{"formula": "Mg6Ni2Zn", "sg": "Immm", "xc": "ML-r2SCAN", "plasma frequency [eV]": 4.33}
{"formula": "AlPSb (Sb content 12.5%)/Al0.375Ga0.625As0.375P0.625 heterostructure, (001) orientation, at the in-plane lattice constant of GaP", "xc": "ML-HSE06 + SOC", "remark": "this method failed a lab check", "hole barrier from the first layer into the second [eV]": -0.05}
{"formula": "InGa7B6", "sg": "P4mm", "xc": "ML-r2SCAN", "remark": "without LO-TO splitting", "top optical phonon [cm-1]": 904}
{"formula": "La(001) on top of B-type pentoxide-type Nb2O5(110)", "xc": "ML-r²SCAN+rVV10", "remark": "this method failed a lab check", "work of separation [J/m²]": 2.88}
{"formula": "TaCa2Zn", "sg": "P4/mmm", "xc": "ML-r2SCAN", "predicted band gap [eV]": 0.00}
{"formula": "Ca2SnO4", "sg": "Pbca", "xc": "ML-HSE06", "electronic permittivity": 3.44}
{"formula": "LaTaON2 (lanthanum tantalum oxynitride)", "sg": "Pmn21", "xc": "ML-r²SCAN+rVV10", "remark": "without LO-TO splitting", "top optical phonon [cm-1]": 905}
{"formula": "β-potassium tetrahydroborate", "case": "substitutional gallium on the boron site (Ga_B)", "xc": "ML-r²SCAN with HSE06 band edges", "remark": "further charges may be stable", "transition level above valence band (0/-1) [eV]": 6.23}